Output of a DFT surrogate for real and hypothetical materials (not first-principles results):

crystal  space group  functional  remark  result
NbNaTe2  P6_3/mmc, No. 194  ML-HSE06  -  predicted band gap 0.88 eV
P63/mcm Ti5Si3(0001) on Fm-3m CeO2(111)  -  ML-r2SCAN+rVV10  this method failed a lab check  work of separation 2.95 J/m2
non-crystalline AlHfON (19.2 at.% Al, 19.2 at.% Hf, 49.8 at.% O and 11.7 at.% N)  -  ML-r2SCAN+rVV10  a learned potential made the glass  mass density 6.95 g/cm³
ZnCaO2  Pnma, No. 62  ML-HSE06  -  predicted band gap 3.80 eV